Estimated by a model fitted to DFT

crystal	theory	remark	work of separation [J/m²]
Pm-3n Nb3Pt(111) on Pnma InSbS3(001)	estimated r²SCAN+rVV10	this method failed a lab check: work of separation	3.21
Cmce Ba2PdF6(100) on Imma Zn2SnO4(001) [spinel (100)]	estimated r²SCAN+rVV10	-	1.14